Estimated by a model fitted to DFT

crystal, space group, case, functional, remark, charge transition level (+3/+2) below the conduction band minimum [eV]
monoclinic HfO2, P21/c, Nb_Hf-Cu_i complex, ML-predicted HSE06, shallow levels aren't counted, 3.61